These calculated values have been blurred a little, so none is exact.

For a Tm/InAlAs2(110) Schottky contact (remark: this method failed a lab check: a barrier's change between two contacts on one III–V crystal; this method failed a lab check: a barrier's change between two nitrides or other such compounds on Si or Ge; 4f levels left out), approximate r2SCAN with HSE06 band edges gives the p-type Schottky barrier as 1.12 eV.
The short answer is that the approximate r2SCAN with HSE06 band edges p-type Schottky barrier for a Cr/GaP(110) Schottky contact (remark: this method failed a lab check: a barrier's change between two contacts on one III–V crystal; this method failed a lab check: a barrier's change between two nitrides or other such compounds on Si or Ge) is about 1.6 eV.
The p-type Schottky barrier obtained with approximate r2SCAN+rVV10 with HSE06 band edges for the Hf(10-10)/PtS(110) contact (remark: this method failed a lab check: a barrier's change between two metals on one substrate) is 1.1 eV.
Based on approximate r2SCAN with HSE06 band edges, the p-type Schottky barrier for Ir2Si on Si(001), with segregated F (remark: this method failed its lab check) is estimated at 0.65 eV.
Approximate r2SCAN with HSE06 band edges predicts the p-type Schottky barrier for a ScCu2Ga/AlN(000-1) Schottky contact (remark: this method failed its lab check) to be about 3.87 eV.
The approximate r2SCAN with HSE06 band edges functional places the p-type Schottky barrier for Rh2P on Si(001) (remark: this method failed its lab check) at 0.2 eV.
In this work, the p-type Schottky barrier for a Zr2Si/H-terminated diamond(100) Schottky contact (remark: this method failed its lab check) at the approximate r2SCAN with HSE06 band edges level is about 1.28 eV.
Approximate r2SCAN with HSE06 band edges | a TiSi/Si(100) Schottky contact, with interfacial Ge (remark: this method failed its lab check) | p-type Schottky barrier | about 0.7 eV
For the p-type Schottky barrier of the Rh(110)/RbNdSe2(0001) contact (remark: this method failed a lab check: a barrier's change between two metals on one substrate; 4f levels left out), approximate r2SCAN+rVV10 with HSE06 band edges yields 0.36 eV.
In approximate r2SCAN+rVV10 with HSE06 band edges, the p-type Schottky barrier associated with the bcc W(110)/WS2(0001) contact (remark: this method failed a lab check: a barrier's change between two metals on one substrate) is about 0.8 eV.
The approximate r2SCAN+rVV10 with HSE06 band edges value of the p-type Schottky barrier for the Hf3AlN(001)/SrN6(001) contact (remark: this method failed a lab check: a barrier's change between two metals on one substrate) is 3.02 eV.
Our approximate r2SCAN with HSE06 band edges estimate of the p-type Schottky barrier for Bi on AlN(000-1) (remark: this method failed its lab check) is 2.36 eV.
Going by approximate r2SCAN with HSE06 band edges, the p-type Schottky barrier for crystalline Ru3Pt on amorphous ZrO2 with 4.5 O/nm² between them (remark: a learned potential made the glass; doubtful) should be about 2.90 eV.
For the YGe(010)/CsGeI3(11-20) contact (remark: this method failed a lab check: a barrier's change between two metals on one substrate), the p-type Schottky barrier at the approximate r2SCAN+rVV10 with HSE06 band edges level of theory is 0.34 eV.
Method: approximate r2SCAN with HSE06 band edges; property: p-type Schottky barrier; structure: a Zr5Ge3/GaP(100) Schottky contact (remark: this method failed its lab check); value: 0.97 eV.
According to approximate r2SCAN with HSE06 band edges, the p-type Schottky barrier for Pt3Ga on AlAs(110) (remark: this method failed its lab check) equals 1.44 eV.
In approximate r2SCAN with hybrid band edges, the hole injection barrier associated with amorphous Al0.7Hf0.3O1.2N0.3 on monolayer MoS2 (remark: a learned potential made the glass; this method failed its lab check) is about 1.03 eV.
